formula, symmetry, case, method, remark, result
KNbO3/LaAl0.5Ga0.5O3 heterojunction on LaGaO3(001), -, -, an ML model of a dielectric-dependent hybrid + spin-orbit coupling, this method failed a lab check, VBM of KNbO3 relative to LaAl0.5Ga0.5O3 -0.01 eV
hexagonal Zr2PdC (zirconium palladium carbide), P6_3/mmc, (10-10) slab, ML-RPBE, -, ΔE_ads(CO) at the RPBE level -1.73 eV
orthorhombic CaH4SeO6, Pna2_1, -, ML-r²SCAN+rVV10, -, shear modulus G 19.0 GPa
rhombohedral Pb4Sn8Cu12Hf6Y3, R3m, -, ML-r2SCAN, -, shear modulus G 58 GPa
hexagonal Mg5Pd2 intermetallic, P6_3/mmc, (10-11) slab, ML-r2SCAN, -, E_vac − EF 3.59 eV
Pnma SnSe(100) on I41/amd BaCu2O2(100), -, -, ML-r²SCAN+rVV10 with HSE06 band edges, -, VBM of SnSe relative to BaCu2O2 0.57 eV
Li2AgSb(110) (F-43m) contacted by Zr3Te(110) (I-4), -, -, ML-r²SCAN+rVV10 with HSE06 band edges, this method failed a lab check, electron barrier height 0.72 eV
Y2Au/ZnO(10-10) Schottky junction, -, -, ML-r2SCAN, -, energy per unit interface area -5.34 J/m²
GaCrO3, R-3, at 300 K, ML-r²SCAN+U, -, phonon thermal conductivity of the isotopically pure crystal 18.8 W m-1 K-1
Al host with Cl solute at T = 500 K, -, -, ML-r2SCAN, -, grain boundary segregation free energy -1.42 eV
orthorhombic NaCuZrSe3 (sodium copper zirconium selenide), Cmcm, -, ML-r²SCAN+rVV10, -, formation energy -1.23 eV per atom
F-43m BAs(110) on Pmc21 AlGaN2(010) [wurtzite (10-10)], -, -, ML-r²SCAN+rVV10, this method failed a lab check, work of separation 1.82 J/m²
β-AlGaO3/β-Al1.5Ga0.5O3 on β-Al0.5Ga1.5O3(−201), -, -, an ML model of a dielectric-dependent hybrid + spin-orbit coupling, this method failed a lab check, VBM of β-AlGaO3 relative to β-Al1.5Ga0.5O3 0.19 eV
Ga(010)/Y2Si2O7(111), -, -, ML-r²SCAN+rVV10 with HSE06 band edges, -, electron barrier height 2.40 eV
single-layer α-In2Se3 (octahedral In down)/PdBi2 interface, -, -, ML-r²SCAN+rVV10, -, unrelaxed work of separation W_sep 0.49 J/m²
Co(H2PO4)2·4H2O, P-1, -, ML-HSE06, -, estimated bandgap 5.10 eV
InGaSb (In fraction 0.125)/In0.75Al0.25As0.75Sb0.25 heterojunction on CdSe0.6875Te0.3125(110), -, -, ML-HSE06 + spin-orbit coupling, this method failed a lab check, VBM of In0.125Ga0.875Sb relative to In0.75Al0.25As0.75Sb0.25 0.46 eV
monoclinic CaLaPdSi2 (calcium lanthanum palladium silicide), C2/m, -, ML-r2SCAN, -, compression modulus 73 GPa
trigonal Ba2FeCo3Si4 (barium iron cobalt silicide), P31m, -, ML-r2SCAN, -, formation energy -0.33 eV per atom
Y4SnS2, Cmcm, -, ML-r²SCAN+rVV10, -, Drude plasma frequency 2.34 eV
trigonal Ti9In4C6 (titanium indium carbide), P-3m1, -, ML-r2SCAN, -, estimated bandgap 0.00 eV
"Mg-Ge-O-N glass (cation ratio Mg:Ge = 59:41, N/(N+O) = 0.4)", -, -, an ML model of a learned potential, -, mass density 3.47 g/cm^3
YGa6/H-terminated diamond(110) Schottky junction, -, -, ML-r2SCAN, -, energy per unit interface area -0.21 J/m²
monoclinic Tl2Zr2O7 (thallium zirconium oxide), C2/m, point defect Cl_O, ML-HSE06, further charges may be stable, donor level (+1/0) above Ev 2.90 eV